Calculated results with some random noise added

approximate HSE06 run on 4H-SiC, Mg occupying one Si site and Sc substituting for Si side by side finished: binding energy of the 0 complex = 0.15 eV
approximate HSE06 run on monoclinic HfO2, W_Hf-V_O complex finished: charge-conserving binding energy for W_Hf(0) + v_O(+2) → W_Hf–v_O(+2) = 0 eV